orthorhombic NbGd3O7 (space group C222_1) was studied in ML-DFT-r2SCAN, where its r2SCAN-BTE orientationally averaged lattice thermal conductivity at 300 K in the isotopically pure limit equals 2.18 W m-1 K-1.

Within ML-DFT-r2SCAN, tetragonal Mg4Li10O9 (space group P4_2/nmc) (300 K) is found to have a κ_L (isotopically pure) of 6.7 W m-1 K-1.

Within ML-DFT-r2SCAN, SrAlSiN3 (space group P21) (at 300 K) is found to have a κ_L (isotopically pure) of 19.0 W m-1 K-1.

HfBeSn2O7 (space group Pnma) (temperature: 300) was studied in ML-DFT-r2SCAN, where its r2SCAN-BTE orientationally averaged lattice thermal conductivity at 300 K in the isotopically pure limit equals 9.1 W m-1 K-1.

Cs3AcBi2O6 (space group P-3m1) (at 300 K) was studied in ML-DFT-r2SCAN, where its κ_L (isotopically pure) equals 1.54 W m-1 K-1.

cubic strontium arsenide (space group Ia-3) (300 K) was studied in ML-DFT-r2SCAN, where its κ_L (isotopically pure) equals 2.24 W m-1 K-1.

triclinic CsH3P2O6 (space group P-1) (temperature: 300) was studied in ML-DFT-r2SCAN, where its r2SCAN-BTE orientationally averaged lattice thermal conductivity at 300 K in the isotopically pure limit equals 0.83 W m-1 K-1.

monoclinic Cr2Tm2CaTe4S3 (space group C2/c) (300 K) was studied in ML-DFT-r2SCAN, where its κ_L (isotopically pure) equals 1.69 W m-1 K-1.

Within ML-DFT-r2SCAN, tetragonal TlCuS2 (space group I-42d) (300 K) is found to have a κ_L (isotopically pure) of 5.5 W m-1 K-1.

Within ML-DFT-r2SCAN, rhombohedral RuAl3O6 (space group R32) (300 K) is found to have a κ_L (isotopically pure) of 19.2 W m-1 K-1.

Within ML-r2SCAN+rVV10, trigonal Cd2TeSe (space group P3m1) is found to have a r2SCAN-BTE orientationally averaged lattice thermal conductivity at 300 K in the isotopically pure limit of 3.6 W m-1 K-1.

trigonal Zn4CdSe5 (space group P3m1) was studied in ML-r2SCAN+rVV10, where its r2SCAN-BTE orientationally averaged lattice thermal conductivity at 300 K in the isotopically pure limit equals 6.7 W m-1 K-1.